Estimated by a model fitted to DFT

ML-r2SCAN+rVV10 run on Fm-3m Li3Sb(110) on I-42d ZnSiAs2(110) finished: interface separation energy = 1.01 J m⁻²
ML-r2SCAN+rVV10 run on I4/mmm Ba2ZrS4 (001)/I-42d SiO2 (110) junction finished: interface separation energy = 1.83 J m⁻²
ML-r2SCAN+rVV10 run on Im-3m Li(110) on Fm-3m TaC(100) finished: interface separation energy = 1.76 J m⁻²
ML-r2SCAN+rVV10 run on Pmmn Cu3Sn (001)/P6/mmm MgB2 (0001) junction finished: interface separation energy = 2.54 J m⁻²
ML-r2SCAN+rVV10 run on Pm-3m LaZn (100)/Cmcm CaTi2O4 (010) junction finished: interface separation energy = 2.02 J m⁻²
ML-r2SCAN+rVV10 run on Imma BaAg2 (011)/I4/m Nb5Te4 (110) junction finished: interface separation energy = 0.87 J m⁻²
ML-r2SCAN+rVV10 run on Fm-3m Au(111) on Pnma CaSnO3(001) (remark: this method failed a lab check: work of separation) finished: interface separation energy = 1 J m⁻²
ML-r2SCAN+rVV10 run on Pm-3m ThRh3 (100)/Pm-3m CsBr (110) junction (remark: this method failed a lab check: work of separation) finished: interface separation energy = 0.78 J m⁻²